# A fitted model's guesses for possibly hypothetical materials

When Zn$_{2}$ZrVO$_{6}$ (Imm2) is calculated with ML-r²SCAN+U, the largest spin moment within a sphere is 0.76 μB.
We ran ML-r²SCAN+rVV10 on monoclinic Ga3Sr2UTe6 (C2/m) and found that its largest spin moment within a sphere is 2.36 μB.
When Ti3TaMn (Fdd2) is calculated with ML-r²SCAN, the largest spin moment within a sphere is 1.15 μB.
When HfZr$_{3}$V$_{3}$FeSi$_{4}$ (P$\bar{3}$m1) is calculated with ML-r²SCAN, the largest spin moment within a sphere is 2.01 μB.
We ran ML-r²SCAN on La$_{2}$Fe$_{2}$As (Cmmm) and found that its largest spin moment within a sphere is 2.66 μB.
We ran ML-r²SCAN+rVV10 on RbGdMgTe$_{3}$ (I4/mmm) and found that its largest spin moment within a sphere is 7.07 μB.
When Ti$_{4}$Cu$_{2}$Mn (C2/m) is calculated with ML-r²SCAN, the largest spin moment within a sphere is 1.81 μB.
We ran ML-r²SCAN on Li2UZr2Se6 (C2/m) and found that its largest spin moment within a sphere is 2.20 μB.
When CrSiGeO6 (P42nm) is calculated with ML-r²SCAN+U, the largest spin moment within a sphere is 1.79 μB.
We ran ML-r²SCAN on Zr$_{4}$Co$_{2}$In$_{3}$Ga$_{2}$ (P2/m) and found that its largest spin moment within a sphere is 1.03 μB.
We ran ML-r²SCAN on UMn$_{3}$Ag$_{12}$ (P4/mmm) and found that its largest spin moment within a sphere is 4.33 μB.
When V$_{4}$P$_{3}$ (C2/m) is calculated with ML-r²SCAN, the largest spin moment within a sphere is 1.17 μB.
We ran ML-r²SCAN+U+rVV10 on NiBr2 (P-3m1) and found that its largest spin moment within a sphere is 1.66 μB.
We ran ML-r²SCAN on V$_{4}$Cr$_{2}$Fe$_{3}$ (P$\bar{3}$m1) and found that its largest spin moment within a sphere is 2.51 μB.
We ran ML-r²SCAN on Ac$_{4}$ScMn$_{3}$S$_{4}$O$_{7}$ (Cmc2$_{1}$) and found that its largest spin moment within a sphere is 3.97 μB.
We ran ML-r²SCAN+U on Ni$_{2}$GeUO$_{6}$ (P2$_{1}$/c) and found that its largest spin moment within a sphere is 1.64 μB.
We ran ML-r²SCAN on Mg$_{2}$NiIn$_{3}$ (P4/mmm) and found that its largest spin moment within a sphere is 0.46 μB.
We ran ML-r²SCAN+rVV10 on BaCu$_{2}$Ge$_{2}$Au$_{2}$Se$_{6}$S$_{3}$ (P$\bar{1}$) and found that its largest spin moment within a sphere is 0.49 μB.
When MoTi$_{2}$F$_{6}$ (P$\bar{1}$) is calculated with ML-r²SCAN+U+rVV10, the largest spin moment within a sphere is 1.57 μB.
We ran ML-r²SCAN on La$_{6}$Ga$_{3}$CuRu$_{3}$ (P4/mmm) and found that its largest spin moment within a sphere is 0.24 μB.
We ran ML-r²SCAN+U on Cr$_{2}$As$_{2}$O$_{7}$ (C2/m) and found that its largest spin moment within a sphere is 3.06 μB.
When Y$_{2}$Cu$_{3}$Si (Pmn2$_{1}$) is calculated with ML-r²SCAN, the largest spin moment within a sphere is 0.14 μB.
When SrIrO$_{3}$ (R$\bar{3}$) is calculated with ML-r²SCAN, the largest spin moment within a sphere is 0.44 μB.
When Ca$_{15}$PuSc$_{6}$W$_{3}$O$_{27}$ (C2/m) is calculated with ML-r²SCAN+U, the largest spin moment within a sphere is 4.10 μB.
When BaMo$_{2}$O$_{4}$ (Fd$\bar{3}$m) is calculated with ML-r²SCAN+U, the largest spin moment within a sphere is 1.77 μB.
When MnCu$_{2}$SnC (C2/m) is calculated with ML-r²SCAN, the largest spin moment within a sphere is 2.94 μB.
When Si$_{2}$RhIr (Pmm2) is calculated with ML-r²SCAN, the largest spin moment within a sphere is 0.27 μB.
We ran ML-r²SCAN+U on Fe$_{3}$Sn(PO$_{4}$)$_{6}$ (P2$_{1}$/c) and found that its largest spin moment within a sphere is 4.07 μB.
When Cu$_{8}$HgMn$_{7}$O$_{16}$ (P$\bar{1}$) is calculated with ML-r²SCAN+U, the largest spin moment within a sphere is 3.64 μB.
We ran ML-r²SCAN on LaMgGa2NiPd (P-62m) and found that its largest spin moment within a sphere is 0.33 μB.
When orthorhombic Ag2Ba8CeRh6Se4 (Ima2, orthorhombic) is calculated with ML-r²SCAN, the largest spin moment within a sphere is 0.83 μB.
When Ba$_{2}$Eu$_{7}$Cr$_{7}$B$_{4}$Pt$_{12}$ (P$\bar{4}$3m) is calculated with ML-r²SCAN, the largest spin moment within a sphere is 6.54 μB.